Calculated results with some random noise added

A complex of a Zr_Hf substitution and a missing oxygen atom in monoclinic HfO2 was studied in approximate HSE06, where its transition level below conduction band (-1/-2) equals -0.05 eV.